Properties predicted by machine learning for real and hypothetical materials.

[ML-r2SCAN+rVV10] Os(0001) on LiTaO3(10−10) (lithium niobate type) (remark: this method failed a lab check): separation work = 1.41 J m-2
[ML-r2SCAN+rVV10] Ni(001) on Mo2C(111) (ζ-Fe2N type) (remark: this method failed a lab check): separation work = 4.08 J m-2
[ML-r2SCAN+rVV10] Ag(111) on MgTiO3(10−14) (ilmenite type) (remark: this method failed a lab check): separation work = 0.69 J m-2
[ML-r2SCAN+rVV10] Pd(111) on Pd2Si(10−11) (Fe2P structure) (remark: this method failed a lab check): separation work = 3.25 J m-2